# Output of a DFT surrogate for materials that may not exist

[ML-r²SCAN+rVV10] Immm Sr2PdO3(001)/Fm-3m SrCl2(111) interface (remark: this method failed a lab check): work of separation = 0.40 J/m²
[ML-r²SCAN+rVV10] Fm-3m Cu(100) on P213 RhSi(110) (remark: this method failed a lab check): work of separation = 3.09 J/m²
[ML-r²SCAN+rVV10] R-3m RbTmS2(0001)/Pmc21 InGaN2(010) [wurtzite (10-10)] interface (remark: this method failed a lab check): work of separation = 0.36 J/m²
[ML-r²SCAN+rVV10] Fm-3m ScB12(111)/Fm-3m Al(111) interface, coincidence cell 2 (remark: this method failed a lab check): work of separation = 3.81 J/m²